Every entry in this file is a machine-learned estimate of what the listed functional would return, not a calculated or measured result. Some random noise has been added.

The value we adopt for the ML-predicted DFT-r2SCAN interface segregation energy of a substitutional In atom located at the Si(110)/Sr5Ge3 boundary (remark: an idealized interface) is -2.28 eV.
With the ML-predicted DFT-HSE06 functional, the capture energy (drop in energy on adding one neutral interstitial to the neutral cluster) for a single Cl interstitial held at the vacancy-centred Te2V cluster in Si works out to 3.4 eV.
What does ML-predicted DFT-HSE06 give for the interstitial trapping energy (energy before capture minus energy after, neutral charge states throughout) of a vacancy decorated with three Al on adjacent substitutional sites in elemental silicon-I after capturing one Ni atom in an interstitial position? 2.0 eV.
Entry for the Mn_i defect at the interface between Pt3Sn (relaxed from COD 1523555) and Ge(110) (remark: an idealized interface): ML-predicted DFT-r2SCAN segregation energy per atom (most stable interface position minus a position inside the semiconductor) = -3.5 eV.
The ML-predicted r²SCAN+rVV10 number for the relaxed work of separation (impurity left on the energetically preferred surface) of a film of Bi(0001) on NiSi(111) with O impurities at 4.4e14 cm⁻² at the interface (remark: this method has passed no lab check, and failed one on pairs that react) is about 0.7 J m⁻².
Entry for the W(110)/Pd2Si(11-21) boundary decorated with 1.9e14 atoms/cm² of B (remark: not checked against measurements): ML-predicted DFT-r2SCAN relaxed film-substrate work of separation = 3.29 J m⁻².
For a substitutional Zn atom at an interface site in the Nb3Ge (A15)/Si(100) stack (remark: an idealized interface), ML-predicted DFT-r2SCAN gives the interfacial segregation energy (energy at the preferred interface site, taking the semiconductor interior as zero) as -2.1 eV.
The ML-predicted r²SCAN+rVV10 data give the relaxed work of separation (cost per unit area of detaching the film, with the impurity on the more favourable face) for Ni(001) bonded to SrO-terminated SrTiO3(001) with S at a dose of 1.1e15 cm^-2 in between (remark: this method failed a lab check: a work of adhesion's change between two substrates) as about 0.6 J m⁻².
We consider Re(0001) on PdSi(011) with Si at a dose of 8.3e14 cm^-2 between them (remark: this method has passed no lab check, and failed one on pairs that react), for which the ML-predicted r²SCAN+rVV10 relaxed work of adhesion is 2.8 J m⁻².
Property: E_bind for neutral pair from neutral constituents (positive = bound); system: the Co_i–N_i pair in GaN; ML-predicted DFT-HSE06 value: 3.6 eV.
The entry for the Ni_{Ga}-C_{O} associate in monoclinic Ga2O3 records the ML-predicted DFT-HSE06 E_bind (neutral defects, positive means attraction) as 0.2 eV.
The ML-predicted DFT-r2SCAN interfacial work of separation (both surfaces relaxed, impurity retained by the one that binds it more strongly) for the Al3Sc(111)-on-HfSi(210) interface carrying 5.7 atoms of Si per square nanometre (remark: not checked against measurements) is about 2.0 J m⁻².
